Surrogate-model predictions for materials that may not exist.

SrCaAmRhSO10 (P-1), at 300 K by ML-r²SCAN -> median mean free path of heat-carrying phonons 16.8 nm